Machine-learning estimates, not calculations

crystal & case & theory & remark & transition level above valence band (0/-1) [eV] \\
\hline
m-hafnium(IV) oxide & defect pair of interstitial N and a Ca substitutional on Hf & ML-estimated HSE06 & shallow levels aren't counted & 2.5 \\